ML-r2SCAN+rVV10 predicts that H6OCl4 (P-1) has a formation energy of -0.72 eV/atom.
ML-r2SCAN meta-GGA predicts that ZnCrY2As2O2 (P-4m2) has a formation energy of -2.02 eV/atom.
ML-r2SCAN meta-GGA gives Sr15La15Dy2Sc8 (P-3m1) a formation energy of 0.09 eV/atom.
ML-r2SCAN+rVV10 gives MgAl2GeN4 (Pmn21) a formation energy of -1.25 eV/atom.
ML-r2SCAN meta-GGA predicts that Fe3CoB3 (I41/amd) has a formation energy of -0.24 eV/atom.
ML-r2SCAN meta-GGA predicts that Mo6Ni19Fe3AlMg (P3m1) has a formation energy of -0.08 eV/atom.
ML-r2SCAN meta-GGA gives Au23Pd6V24N11 (P312) a formation energy of -0.59 eV/atom.
ML-r2SCANh gives BaZr2CoNiBiSb2 (P3m1) a formation energy of -0.78 eV/atom.